A fitted model's guesses for possibly hypothetical materials (not simulated directly).

ML-r²SCAN+rVV10 run on non-crystalline zirconium hafnium oxynitride (Zr0.61Hf0.39O1.172N0.552) (remark: a learned potential made the glass) finished: per-atom formation energy = -3.01 eV per atom
ML-r²SCAN+rVV10 run on non-crystalline Al0.57Ta0.43O1.93 (remark: a learned potential made the glass) finished: per-atom formation energy = -3.12 eV per atom